These calculated values have been blurred a little, so none is exact.

For W(110) on ZrSiO4(100) (zircon structure), the electron barrier expected from approximate r2SCAN+rVV10 with HSE06 band edges is 2.29 eV.
Using approximate r2SCAN+rVV10 with HSE06 band edges, we find that the electron barrier for the Tl(0001)–LiYF4(112) interface is about 3.27 eV.
Within approximate r2SCAN+rVV10 with HSE06 band edges, the electron barrier for hexagonal InGaO3(10-10) covered by tetragonal Nb3B2(100) (remark: this method failed a lab check: a barrier's change between two metals on one substrate) comes to about 0.36 eV.
Going by approximate r2SCAN with hybrid band edges, the electron barrier for GaN covered by a-BaMgO2 (remark: a learned potential made the glass; this method failed a lab check: barrier for electrons) should be about 1.9 eV.
In the approximate r2SCAN+rVV10 with HSE06 band edges description of the Fe(110)–Sr-terminated SrSnO3(010) interface, the electron barrier is about -0.22 eV.
Method: approximate r2SCAN with HSE06 band edges; property: electron barrier; structure: Mo2C on Ge(110) (remark: this method failed its lab check); value: 0.55 eV.
For a system consisting of LaPb3 on a Si(111) substrate (remark: this method failed its lab check), the approximate r2SCAN with HSE06 band edges electron barrier is 0.21 eV.
